# Estimates from a network trained on simulations for materials that may not exist

- TiNi$_2$Ge [Cmcm, #63]: ML-r2SCAN meta-GGA reflectivity (550 nm) 54.6 %
- Zr3Sc6Al2In5 [Amm2]: ML-r2SCAN meta-GGA fraction of incident sunlight absorbed by an opaque specimen 45.3 %
- Ca$_2$Se$_2$O$_8$ [P$\bar{1}$, #2]: ML-r2SCAN meta-GGA elastic constant C$_{33}$ 107 GPa
- Pt$_6$Mo$_2$Sn$_3$Fe$_9$ [P$\bar{3}$m1, #164]: ML-r2SCAN meta-GGA imaginary part of the interband dielectric function at 0.5 eV 75